* In0.3125Al0.1875Ga0.5As0.3125P0.6875/ZnS0.5625Te0.4375 on Zn0.75Mg0.25S(001): ML-HSE06 with spin–orbit coupling (remark: this method failed a lab check) conduction band step from In0.3125Al0.1875Ga0.5As0.3125P0.6875 to ZnS0.5625Te0.4375 0.15 eV
* In0.0625Al0.9375As/GaAs on In0.5Ga0.5As(001): ML-HSE06 with spin–orbit coupling (remark: this method failed a lab check) conduction band step from In0.0625Al0.9375As to GaAs -0.40 eV
* InAlP (In content 12.5%)/Al0.25Ga0.75As0.0625P0.9375 interface on In0.54Al0.46As(110): ML-HSE06 with spin–orbit coupling (remark: this method failed a lab check) conduction band step from In0.125Al0.875P to Al0.25Ga0.75As0.0625P0.9375 -0.09 eV
* GaAs/ZnSeTe (Te content 25%) interface on GaAs(001): ML-HSE06 with spin–orbit coupling (remark: this method failed a lab check) conduction band step from GaAs to ZnSe0.75Te0.25 0.18 eV
* InAlAs (In content 18.75%)/InAlAs (In content 43.75%) interface on GaSb(001): ML-HSE06 with spin–orbit coupling (remark: this method failed a lab check) conduction band step from In0.1875Al0.8125As to In0.4375Al0.5625As -0.18 eV
* InN/AlGaN (Al content 93.75%) interface on GaN(0001): ML-HSE06 with spin–orbit coupling (remark: this method failed a lab check) conduction band step from InN to Al0.9375Ga0.0625N 1.72 eV
* Zn0.5625Cd0.4375Se/MgS0.75Te0.25 on GaAs(110): ML-HSE06 with spin–orbit coupling (remark: this method failed a lab check) conduction band step from Zn0.5625Cd0.4375Se to MgS0.75Te0.25 0.87 eV
* MgZnO (Mg content 12.5%)/AlGaN (Al content 12.5%) interface on Al0.25Ga0.75N(0001): ML-HSE06 with spin–orbit coupling (remark: this method failed a lab check) conduction band step from Mg0.125Zn0.875O to Al0.125Ga0.875N 0.34 eV
* CdSe/InGaAs (In content 75%) interface on InP(001): ML-HSE06 with spin–orbit coupling (remark: this method failed a lab check) conduction band step from CdSe to In0.75Ga0.25As -0.10 eV
* InGaSb (In content 50%)/AlGaSb (Al content 56.25%) interface on InP(001): ML-HSE06 with spin–orbit coupling (remark: this method failed a lab check) conduction band step from In0.5Ga0.5Sb to Al0.5625Ga0.4375Sb 0.27 eV
* GaAs/AlGaP (Al content 50%) interface on GaAs(001): ML-HSE06 with spin–orbit coupling (remark: this method failed a lab check) conduction band step from GaAs to Al0.5Ga0.5P -0.11 eV
* SiGe (Ge content 50%)/Ge interface on Si(110): ML-HSE06 with spin–orbit coupling (remark: this method failed a lab check) conduction band step from Si0.5Ge0.5 to Ge 0.03 eV